Machine-learning estimates, not calculations

Q: What does estimated HSE06 give for Mn at an interstitial site with the Ni interstitial as its nearest neighbour in diamond cubic Si [Fd-3m]?
A: The neutral binding energy is 0.34 eV.

Q: What does ML-estimated HSE06 give for a single Fe atom replacing Hf with substitutional Y on the Hf site as its nearest neighbour in monoclinic HfO2?
A: The binding energy in the neutral charge state is 0.76 eV.

Task: estimate the surrogate HSE06 result for indium at a carbon site beside substitutional gallium on the silicon sublattice in 4H-SiC.
Answer: complex binding energy with E_F at the valence band's top 1.45 eV

Q: What does estimated HSE06 give for Li at an interstitial site as a nearest neighbour of Ge occupying one Al site in α-Al2O3?
A: The charge-neutral pair binding energy is 3.67 eV.

Q: What does estimated HSE06 give for Cd at the Ga position neighboring interstitial vanadium in hexagonal GaN?
A: The binding energy (isolated defects minus complex) for (Cd_{Ga}–vanadium_{i})^{0} formed from Cd_{Ga}^{1-} + vanadium_{i}^{1+} is 0.95 eV.

Q: What does ML-estimated HSE06 give for a nearest-neighbor pair of Sn in place of one Ga atom and a N atom occupying an O site in β-Ga2O3 [C2/m]?
A: The equilibrium binding energy at the conduction band's bottom is 0.77 eV.